ML-r²SCAN+rVV10 gives Ba2MgSbN [P21/m] (temperature: 300 K) a median τ of heat-carrying phonons of 10.9 ps. ML-r2SCAN meta-GGA predicts that ZnGa2Cu4Au5 [R3m] has a second-order elastic constant C12 of 125 GPa. ML-r²SCAN+U shifted to the HSE06 gap gives La2TbTiO6 [C2] a long-wavelength Δn of 0.052. ML-r2SCAN meta-GGA gives Au7AgGe2 [Cmmm] an imaginary part of the dielectric constant at a wavelength of 633 nm of 15.2. ML-r2SCAN meta-GGA gives MgZn2Se3 [Cmc21] a vibrational free energy F_vib at T = 1000 K of -409 meV/atom. ML-r²SCAN+rVV10 predicts that CdTb2S4 [Fd-3m] has an average phonon wavenumber of 179 cm⁻¹. ML-r²SCAN+rVV10 predicts that Sr2BaAs2 [Ibam] has a maximum phonon gap of 0 cm⁻¹. ML-r2SCAN meta-GGA gives MgYAuZn [F-43m] a lightness (L*) of 72.7. ML-r2SCAN meta-GGA gives Mn3FeW4 [I-42m] a Fermi-surface rms average of vF of 2.36 ×10⁵ m/s. ML-r²SCAN+rVV10 predicts that K2PaSe3 [C2/m] has an estimated fundamental gap including spin–orbit effects of 0.79 eV. ML-r2SCAN meta-GGA gives Sc4CuRuIr2 [R-3m] a formation energy E_f calculated with spin–orbit coupling (SOC) of -0.79 eV per atom. ML-r²SCAN + SOC predicts that Rb2SnTeO6 [R3] has a conduction band spin-splitting energy of 0.0 meV.